Estimated by a model fitted to DFT

InGaZnO4 in P2/m, complex of a rhenium atom occupying a zinc site and an extra, interstitial nitrogen atom, an ordered alloy by estimated HSE06 (remark: shallow levels aren't counted) -> +3/+2 level, VBM-referenced 1.48 eV
zircon-type ZrSiO4, Cl_O-P_Zr pair by ML-estimated HSE06 (remark: shallow levels aren't counted) -> ε(0/-2) above the valence band maximum 5.12 eV
monoclinic HfO2 in P21/c, nearest-neighbor pair of interstitial H and Re at a Hf site by ML-predicted HSE06 (remark: shallow levels aren't counted) -> thermodynamic -2/-3 level above the valence band 5.53 eV
zinc-blende ZnTe, complex of tin in place of one zinc atom and a vacant zinc site by ML-HSE06 (remark: shallow levels aren't counted) -> position of the 0/-2 level above the VBM 1.54 eV